Estimated by a model fitted to DFT

## SiC, mobile interstitial O with charge -2, 3C
estimated HSE06 results
energy barrier for diffusion (excluding formation): 3.03 eV

## rhombohedral YOF, La(i), q = +3
surrogate HSE06 results
migration barrier: 2.31 eV